Estimates, from a fitted model

For each compound: ML-estimated band-gap energy [electronvolts]; ML-estimated modulus of elasticity [GPa]; ML-estimated room-temperature thermal conductivity [W/(cm K)]
Sr2GdNbO6: 3.98 172 0.022
Al0.9Cu0.95Se2.05: 2.59 75 0.029
ZnTe5.94W0.06O13 (R-3): 3.55 65 0.014
Mo0.98Bi0.02O3: 2.73 92 0.053
K0.85Li0.15AsSe2: 1.77 23.1 0.008
Fe2Si2O7: 2.75 172 0.075
Cs2MnI0.08Cl5.92: 2.08 15.4 0.0066
KCa5Nb3S6O31: 3.96 71 0.019
KBa1.7Ca0.3Ta3O10: 3.71 157 0.018
Fe1.9Ca0.1I4O13 (P212121): 2.29 54 0.019
W0.8Si0.2S2: 1.76 94 0.17
Na3Mn4P7O23: 5.59 92 0.023
AgSrOCl: 2.90 56 0.018
KB4.97Sb0.03PbO9: 3.10 64 0.026
europium thioaluminate: 2.98 62 0.019
AlPS3: 3.05 42.4 0.031